Values estimated by a neural network for materials that may not exist.

Si49C17N13H21 glass (at.%, mass density 2.728 g cm⁻³); ML-r²SCAN+rVV10 (remark: a learned potential made the glass); Young's modulus 190 GPa
Ba2CdNpS5 in Cmc21, Np vacancy, in the growth that favours it most; ML-r²SCAN+rVV10 with HSE06 band edges (remark: further charges may be stable); formation energy with Fermi level in mid gap 2.55 eV
NaTiO(AsO4) in C2/c, (100) surface, from the bulk band edges; ML-r²SCAN; ionization potential 7.69 eV
Sc5Si3 on Si(001), with segregated Te; ML-r²SCAN with HSE06 band edges (remark: this method failed a lab check); electron barrier 0.20 eV
Sr2YNi2AlO7 in Ima2, (100) surface, from the bulk band edges; ML-HSE; ionization potential 5.24 eV
CsAgS3 in P-1, (001) surface; ML-r²SCAN; ionization potential 3.64 eV
K(110) on TiSi2(111) (C49 structure); ML-r²SCAN+rVV10 (remark: this method failed a lab check); work of separation 1.01 J/m²
single-layer MoSi2N4 in contact with Tl(0001); ML-r²SCAN+rVV10; unrelaxed work of separation 0.33 J/m²